Estimated by a model fitted to DFT

When Ir(111) on TiAl-ended Ti3AlC(111) (antiperovskite structure) is calculated with ML-predicted r²SCAN+rVV10 (remark: this method has passed no lab check, and failed one on pairs that react), the work of separation is 5.86 J/m².
We ran ML-predicted r²SCAN+rVV10 on orthorhombic ZrPtGe (001) on top of rhombohedral PtTe (0001) and found that its work of separation is 1.52 J/m².
We ran ML-predicted r²SCAN+rVV10 on Pm-3m FeCo(110) on P63/mcm Hf5Si3(10-10) and found that its work of separation is 4.67 J/m².
When P63/mmc Ti(0001) on Cmcm NiB(111) is calculated with ML-predicted r²SCAN+rVV10, the work of separation is 4.97 J/m².
We ran ML-predicted r²SCAN+rVV10 on NiAs-type RhTe (10-10) on top of hexagonal perovskite Ba5Nb4O15 (0001) (remark: this method failed a lab check: work of separation) and found that its work of separation is 0.35 J/m².
We ran ML-predicted r²SCAN+rVV10 on Ca (111) on N-terminated Ta2N (0001) (remark: this method has passed no lab check, and failed one on pairs that react) and found that its work of separation is 2.62 J/m².
We ran ML-predicted r²SCAN+rVV10 on Fd-3m ZrMo2(110) on C2/m Hf2Te(001) and found that its work of separation is 2.55 J/m².
When hexagonal TaB2 (10-11) on top of hexagonal ZrNi3 (10-10) is calculated with ML-predicted r²SCAN+rVV10, the work of separation is 4.24 J/m².
We ran ML-predicted r²SCAN+rVV10 on rock-salt NbN (100) on top of hexagonal LaSeF (10-12) (remark: this method failed a lab check: work of separation) and found that its work of separation is 1.11 J/m².
We ran ML-predicted r²SCAN+rVV10 on hexagonal Ti (0001) on top of orthorhombic BaPd (111) and found that its work of separation is 2.51 J/m².
We ran ML-predicted r²SCAN+rVV10 on hexagonal NdGa2 (0001) on top of B2 PrCd (111) and found that its work of separation is 2.29 J/m².
When cubic RbCl (110) on top of cubic CeO2 (111) is calculated with ML-predicted r²SCAN+rVV10, the work of separation is 0.35 J/m².
When tetragonal Sn (101) on top of CsCl-type TiRe (110) is calculated with ML-predicted r²SCAN+rVV10, the work of separation is 3.17 J/m².
We ran ML-predicted r²SCAN+rVV10 on Fm-3m Au(100) on Pn-3m SiC2N4(110) (remark: this method failed a lab check: work of separation) and found that its work of separation is 0.38 J/m².
When monoclinic Ba2ZnO3 (010) on top of cubic BaZrO3 (110) is calculated with ML-predicted r²SCAN+rVV10, the work of separation is 1.05 J/m².
We ran ML-predicted r²SCAN+rVV10 on Fm-3m Al(110) on P4132 Mo3Al2C(110) and found that its work of separation is 3.45 J/m².
We ran ML-predicted r²SCAN+rVV10 on cubic RuSi (100) on top of wolframite-type ZnWO4 (010) and found that its work of separation is 1.24 J/m².
We ran ML-predicted r²SCAN+rVV10 on hexagonal SrAg5 (10-10) on top of InSe (0001) (P63/mmc) (remark: this method failed a lab check: work of separation) and found that its work of separation is 0.82 J/m².
When orthorhombic Pt2Ge3 (100) on top of hexagonal LaSeF (10-10) is calculated with ML-predicted r²SCAN+rVV10 (remark: this method failed a lab check: work of separation), the work of separation is 0.73 J/m².
When Pnma Cr3C2(001) on Pm-3m SmRh(110) is calculated with ML-predicted r²SCAN+rVV10, the work of separation is 3.48 J/m².
When cubic CuBr (100) on top of kesterite-type Cu2ZnSnS4 (100) is calculated with ML-predicted r²SCAN+rVV10, the work of separation is 1.36 J/m².
When Na (110) on O-terminated PtCoO2 (0001) is calculated with ML-predicted r²SCAN+rVV10 (remark: this method has passed no lab check, and failed one on pairs that react), the work of separation is 3.35 J/m².
When hexagonal HfB2 (10-11) on top of hexagonal Ta5N6 (0001) is calculated with ML-predicted r²SCAN+rVV10, the work of separation is 3.15 J/m².
When cubic CoGa (110) on top of tetragonal Si3Ge (112) [diamond structure (110)] is calculated with ML-predicted r²SCAN+rVV10 (remark: this method failed a lab check: work of separation), the work of separation is 2.55 J/m².
We ran ML-predicted r²SCAN+rVV10 on CsCl-type TbMg (110) on top of face-centered cubic Rh (110) and found that its work of separation is 4.52 J/m².
We ran ML-predicted r²SCAN+rVV10 on cubic TiIr3 (110) on top of tetragonal HgCdTe2 (112) [zincblende (110)] (remark: this method failed a lab check: work of separation) and found that its work of separation is 2.22 J/m².
When cubic LaCd (100) on top of SnSe (010) (Cmcm) is calculated with ML-predicted r²SCAN+rVV10 (remark: this method failed a lab check: work of separation), the work of separation is 1.53 J/m².
When orthorhombic Ag3Sn (100) on top of face-centered cubic Au (100) is calculated with ML-predicted r²SCAN+rVV10, the work of separation is 2.24 J/m².
When tetragonal ZrAl3 (001) on top of monoclinic NbSb2 (001) is calculated with ML-predicted r²SCAN+rVV10, the work of separation is 2.7 J/m².
When P63/mmc Mg(0001) on P21/c Co2Al9(101) is calculated with ML-predicted r²SCAN+rVV10, the work of separation is 2.06 J/m².
We ran ML-predicted r²SCAN+rVV10 on rhombohedral Sb (01-15) on top of rhombohedral Bi (01-12) and found that its work of separation is 0.62 J/m².
When orthorhombic FeAl3Si2 (001) on top of rhombohedral RbNdO2 (0001) is calculated with ML-predicted r²SCAN+rVV10 (remark: this method failed a lab check: work of separation), the work of separation is 0.53 J/m².